{"formula": "Mg2Fe11Mo2O22", "sg": "C2/c", "xc": "ML-r2SCAN+U", "remark": "without LO-TO splitting", "highest zone-center phonon frequency [cm-1]": 711}
{"formula": "a-SiO2/a-HfO2 interface with W–Ho oxide interlayer (cation ratio 50:50)", "xc": "ML-r²SCAN", "remark": "a learned potential made the glass; this method failed a lab check; the HfO2 is largely crystalline", "threshold shift [V]": -0.18}
{"formula": "glassy Si-B-Al-Li-O (cation ratio Si:B:Al:Li = 59:23:9:9)", "xc": "ML-r2SCAN with HSE06's shift", "remark": "a learned potential made the glass; this method failed a lab check", "predicted Tauc gap [eV]": 7.5}
{"formula": "NaIn5S8", "sg": "P1", "case": "fluorine dopant on a sulfur site", "xc": "an ML model of the study of a defect (r2SCAN, against HSE06's band edges)", "remark": "further charges may be stable", "defect's formation energy in mid-gap, under the growth that favours it [eV]": -0.2}
{"formula": "Hf2SbO5 (10-1)", "sg": "C2/c", "xc": "ML-RPBE", "adsorption energy of C by RPBE [eV]": 3.8}
{"formula": "amorphous Y69Ir25Ga6 oxide", "xc": "ML-r2SCAN+rVV10", "remark": "a learned potential made the glass", "formation energy [eV/atom]": -3.2}
{"formula": "Y3Au2 (010)", "sg": "Cmmm", "xc": "ML-r²SCAN", "adsorption energy of H2O by r2SCAN [eV]": -1.0}
{"formula": "LuCuZrS4 (110)", "sg": "P4122", "xc": "ML-r²SCAN", "ionization energy [eV]": 5.3}
{"formula": "P6/mmm LaZn5(10-10) on F-43m BP(110)", "xc": "ML-r2SCAN+rVV10 with HSE06 band edges", "remark": "this method failed a lab check", "electron barrier [eV]": 1.3}
{"formula": "junction between CaxPb1−xHfO3 (x = 0.5) and LaLuO3 grown on BaSnO3(001)", "xc": "an ML model of a dielectric-dependent hybrid with spin–orbit coupling", "remark": "this method failed a lab check", "electron barrier from the first layer into the second [eV]": 1.6}
{"formula": "Os(0001) on LiCl(110) (rock salt structure)", "xc": "ML-r2SCAN+rVV10 with HSE06 band edges", "electron barrier [eV]": 4.0}
{"formula": "BaPtS2", "sg": "Cmcm", "xc": "ML-r2SCAN+rVV10", "shear modulus [GPa]": 19}
{"formula": "P-4m2 CdZnTe2(100) [zincblende (110)] on P63mc CdSe(10-10)", "xc": "ML-r2SCAN+rVV10 with HSE06 band edges", "valence offset (film less substrate) [eV]": 0.7}
{"formula": "junction between AlAs and GaAs1−xPx (x = 0.5) grown on In0.5625Ga0.4375As0.3125P0.6875(001)", "xc": "ML-HSE06 with spin–orbit coupling", "remark": "this method failed a lab check", "hole barrier from the first layer into the second [eV]": -0.5}
{"formula": "Zn3CdCu18Pt4", "sg": "P-3m1", "xc": "ML-r²SCAN", "predicted band gap [eV]": 0.0}
{"formula": "Mo3Re4Ge", "sg": "Im-3m", "xc": "ML-PBEsol", "shear modulus [GPa]": 112}